# ML estimates for materials that may not exist (not simulated directly)

According to ML-DFT (r2SCAN), RbMoO2F3 (space group Imma, orthorhombic) has a specific isochoric heat capacity c_v at T = 298 K of 0.519 kJ/(kg K).
At the ML-r²SCAN+U level, LaV3CuWO13 (space group P-1, triclinic) shows a zero-point energy of 72.4 meV atom⁻¹.